1. Hf (P63/mmc), dilute Ti solute: ML-DFT-r2SCAN solution energy relative to the elemental solute 0.21 eV
2. elemental rhodium (Rh) (I4<sub>1</sub>/amd, No. 141), S in dilute solid solution: ML-DFT-r2SCAN solution energy relative to the elemental solute 0.92 eV
3. elemental phosphorus (P) (Cmce, No. 64), Ni in dilute solid solution: ML-r²SCAN+rVV10 solution energy relative to the elemental solute 0.77 eV
4. zirconium (Zr) (P6<sub>3</sub>/mmc, No. 194), Ta in dilute solid solution: ML-DFT-r2SCAN solution energy relative to the elemental solute 0.73 eV
5. Sn (R-3m), dilute Ru solute: ML-r²SCAN+rVV10 solution energy relative to the elemental solute 1.79 eV
6. Mo (Im-3m), dilute Ge solute: ML-DFT-r2SCAN solution energy relative to the elemental solute -0.04 eV
7. elemental tantalum (Ta) (Im-3m, No. 229), Ga in dilute solid solution: ML-DFT-r2SCAN solution energy relative to the elemental solute -0.40 eV
8. rhenium (Re) (P6<sub>3</sub>/mmc, No. 194), Rh in dilute solid solution: ML-DFT-r2SCAN solution energy relative to the elemental solute -0.47 eV
9. nickel (Ni) (P6<sub>3</sub>/mmc, No. 194), Pt in dilute solid solution: ML-DFT-r2SCAN solution energy relative to the elemental solute -0.14 eV
10. calcium metal (Ca) (Fm-3m, No. 225), Pt in dilute solid solution: ML-DFT-r2SCAN solution energy relative to the elemental solute -1.57 eV